Machine-learned estimates follow: all values approximate what the named method would give, and none is a calculation or measurement. Some random noise has been added.

Applied to the Ir(111)/Ta2O5(110) (B-type pentoxide structure) interface after the addition of 8.2 atoms of P per square nanometre (remark: not checked against measurements), ML-predicted DFT-r2SCAN gives the separation energy per unit area (after relaxation, impurity kept on the side that minimizes the energy) as 0.1 J/m².
For the NiAl(110)/Li2O(110) (antifluorite structure) boundary decorated with 1.4e15 S atoms per square centimetre (remark: this method failed a lab check: a work of adhesion's change between two substrates), the relaxed separation work (lower of the values for leaving the impurity on the film or on the substrate) expected from ML-predicted r2SCAN+rVV10 is 0.7 J/m².
In the case of Pt(001) deposited over Cl at 10.7 atoms per nm² on Si3N4(0001) (β-silicon nitride structure) (remark: not checked against measurements), the relaxed work of adhesion from ML-predicted DFT-r2SCAN is about 0.9 J/m².
Estimated work of separation (relaxed, with the impurity staying on whichever surface gives the lower energy) for Ru(0001) on YVO4(110) (zircon structure) with an amount of N equivalent to 0.12 ML trapped beneath the film (remark: this method failed a lab check: a work of adhesion's change between two substrates) (ML-predicted r2SCAN+rVV10): about 1.1 J/m².
Estimated relaxed interfacial work of separation for the Al(111)/HfO2(001) (tetragonal zirconia structure) interface after the addition of 9.4 B atoms per square nanometre (remark: this method failed a lab check: a work of adhesion's change between two substrates) (ML-predicted r2SCAN+rVV10): 1.4 J/m².
